formula, space group, functional, shear modulus of elasticity [GPa]
monoclinic ScAgPd₈Pt₈, #6, ML-DFT-r2SCAN, 61